Machine-learning estimates, not calculations

## C (Fd-3m), Si_C-Li_i complex
surrogate HSE06 results
remark: shallow levels aren't counted
thermodynamic +1/0 level above the valence band: 4.32 eV

## bixbyite Y2O3, O atom at an interstitial site beside Cd at an Y site
ML-predicted HSE06 results
remark: shallow levels aren't counted
-1/-3 level, VBM-referenced: 2.42 eV

## α-quartz SiO2, nearest-neighbor pair of a hydrogen atom at an interstitial site and a vacancy on the silicon site
ML-estimated HSE06 results
remark: shallow levels aren't counted
thermodynamic -1/-2 level above the valence band: 4.89 eV

## zinc-blende Si₀.₅Ge₀.₅, complex of a substitutional boron impurity at the silicon site and interstitial vanadium, chemically ordered alloy
ML-HSE06 results
remark: shallow levels aren't counted
transition level above valence band (+1/0): 0.63 eV